Machine-learning estimates, not calculations

| crystal | case | method | result |
|---|---|---|---|
| polar orthorhombic HfO2 | Al_Hf-Cu_i pair | ML-HSE06 | E_B (neutral) 5.12 eV |
| 4H-silicon carbide | Au substitutional on C neighboring a vanadium substitutional on Si | ML-estimated HSE06 hybrid DFT | binding energy (positive if they attract) (between neutral defects) 1.82 eV |